ML-r²SCAN+rVV10 with HSE06 band edges predicts that Ta₃N₅(110) (Cmcm) with a BaO(100) (Fm3̄m) overlayer has a barrier height for holes going from the film to the substrate of -1.03 eV.
an ML model of the study of a defect (r²SCAN, against HSE06's band edges) predicts that a N dopant on an O site (N_O) in Sn₃Ti₂O₁₀ (#35) (remark: further charges may be stable) has a defect formation energy at mid-gap under the most favorable growth conditions of 2.83 eV.
ML-r²SCAN with HSE06's shift gives amorphous Ta70B30 oxide (remark: a learned potential made the glass; this method failed a lab check) a predicted optical band gap (Tauc) of 4.79 eV.
ML-r²SCAN+rVV10 predicts that Ta₁₅NaO₈F₃₂ (#1) has a modulus of elasticity in shear of 29.4 GPa.
ML-r2SCAN meta-GGA gives ZrP2Se6 (P42/m) a modulus of elasticity in shear of 11.4 GPa.
ML-r2SCAN meta-GGA predicts that the PdPrTe₅(0 0 1) surface (#123) has a workfunction of 5.18 eV.
ML-r²SCAN with HSE06 band edges gives a N dopant on an O site (N_O) in SnHf₃O₈ (#3) (remark: further charges may be stable) an E(0/+) - E_VBM of 1.37 eV.
ML-HSE06 hybrid DFT predicts that Ra₃Ag₅F₁₂ (#148) has a predicted Eg of 0.00 eV.
ML-r2SCAN meta-GGA gives Zn₃Rh₅ (#65) a formation enthalpy of -0.24 eV per atom.
ML-r²SCAN and r²SCAN+rVV10 gives Al₂₁In₃H₈C₇N₂₆ (#44) a static dielectric constant κ of 7.4.
ML-r2SCAN meta-GGA predicts that amorphous Zn₃₀.₂Ge₈.₄In₅.₈O₅₅.₇ (remark: a learned potential made the glass) has a total dielectric constant (electronic + ionic) of 12.3.
ML-r²SCAN+U predicts that InScO3 (P21/c) has a formation enthalpy of -2.85 eV per atom.
an ML model of a dielectric-dependent hybrid + spin-orbit coupling predicts that the YLuO₃/SrZr₀.₂₅Ti₀.₇₅O₃ heterojunction grown on SrTiO₃(001) (remark: this method failed a lab check) has a barrier height for holes going from the first layer to the second layer of 0.47 eV.
ML-r²SCAN with HSE06 band edges predicts that an As dopant on a Se site (As_Se) in BiNaSe₂ (#166) (remark: further charges may be stable) has an E(−/0) - E_VBM of 0.36 eV.
ML-HSE06 hybrid DFT predicts that CuC4H4O4·H2O (Pmn21) has a predicted Eg of 4.14 eV.
ML-HSE06 + spin-orbit coupling gives the GaSb/AlAs₀.₃₁₂₅P₀.₁₈₇₅Sb₀.₅ heterojunction grown on GaAs(001) (remark: this method failed a lab check) a barrier height for holes going from the first layer to the second layer of 1.03 eV.
ML-r2SCAN meta-GGA predicts that NiCuZr₃Ba₂K₂F₂₈ (#2) has a predicted Eg of 0.79 eV.
ML-HSE06 + spin-orbit coupling gives the CdMgSe (Cd fraction 0.9375)/ZnTe heterojunction grown on MgSe(001) (remark: this method failed a lab check) a barrier height for holes going from the first layer to the second layer of -0.91 eV.
ML-r2SCAN meta-GGA gives the RhAlBeS₄(0 3 1) surface (#74) an E_surf of 0.92 J/m^2.
ML-r²SCAN+rVV10 gives a ScAl₃N₄(010) (Cm) [wurtzite (11-20)]/SiO₂(001) (P4₁2₁2) junction (remark: this method failed a lab check) a work of interfacial separation of 2.71 J/m^2.
ML-r2SCAN meta-GGA gives paired As-on-Zn and Zn-on-As antisites in Zn₂BaAs₂ (#62) (charge: 0) a ΔE for site exchange of a nearby atom pair of 3.01 eV.
ML-r²SCAN+U predicts that Hf₂GaRb₃O₆ (#12) has a predicted Eg of 2.71 eV.
ML-r2SCAN meta-GGA gives paired Fe-on-Mn and Mn-on-Fe antisites in Fe₈Mn (#139) (charge: 0) a ΔE for site exchange of a nearby atom pair of -0.21 eV.
ML-r2SCAN meta-GGA predicts that the (001) surface of CsRbGaAlSe4 (C2) has an E_vac − E_VBM of 4.61 eV.